Surrogate-model predictions

[estimated r²SCAN+rVV10] P42/mnm SnO2(110) on R-3 Y6WO12(01-12): ideal work of separation = 1.4 J/m^2
[estimated r²SCAN+rVV10] Pm-3m HfRu(110) on P42/mnm ZnSb2O6(100) (remark: this method failed a lab check: work of separation): ideal work of separation = 4.7 J/m^2
[estimated r²SCAN+rVV10] hexagonal Zr(10-10)/cubic HoS(100) stack: ideal work of separation = 2 J/m^2
[estimated r²SCAN+rVV10] I4/mmm MoSi2(001) on R-3m Th3N4(0001) (remark: this method failed a lab check: work of separation): ideal work of separation = 2.3 J/m^2